Neural-network predictions for materials that may not exist (not simulated directly):

tetragonal TbRu4Si6 (I-42m)
functional: ML-DFT (r2SCAN)
least unscreened plasma energy over polarisations: 1.37 eV

orthorhombic Co8Sb4PPd8Au (Immm)
functional: ML-DFT (r2SCAN)
least unscreened plasma energy over polarisations: 2.43 eV

tetragonal Ba2Sr8Ca6CuRh4 (P4/mmm)
functional: ML-DFT (r2SCAN)
least unscreened plasma energy over polarisations: 2.06 eV

trigonal Ta4Sn3Pd3Ru3W3 (P-3m1)
functional: ML-DFT (r2SCAN)
least unscreened plasma energy over polarisations: 1.82 eV

tetragonal Mo2Rh3 (I4/mmm)
functional: ML-DFT (r2SCAN)
least unscreened plasma energy over polarisations: 5.41 eV

hexagonal Sc3InSn3 (P6_3/mmc)
functional: ML-DFT (r2SCAN)
least unscreened plasma energy over polarisations: 2.72 eV

hexagonal Sc2TaZn6 (P6/mmm)
functional: ML-DFT (r2SCAN)
least unscreened plasma energy over polarisations: 3.33 eV

hexagonal Hf4SnC2Te (P-6m2)
functional: ML-DFT (r2SCAN)
least unscreened plasma energy over polarisations: 2.40 eV